A fitted model's guesses for known or invented materials (not simulated directly)

ML-r2SCAN+rVV10 with HSE06 band edges gives 1L PbI2/Ti(10-11) (remark: this method failed a lab check) a Schottky barrier height for electrons of 1.14 eV.